fwiw the ML-estimated forbidden gap of Rb2LiYF6 is 10.8 eV
La6TiZn3O14 displays an ML-estimated thermal conductivity λ of 1.4 W/(m K).